Calculated results with some random noise added

At the approximate HSE06 hybrid DFT level, the Lu_Hf–Sn_Hf center in baddeleyite-type HfO2 shows a transition level above valence band (-1/-3) of 4.83 eV.
At the approximate HSE06 hybrid DFT level, C on Ga's site next to a vacancy of N in wurtzite GaN (P63mc) (remark: C_Ga–v_N can rearrange into a lower defect) shows a transition level above valence band (+4/+2) of -0.17 eV.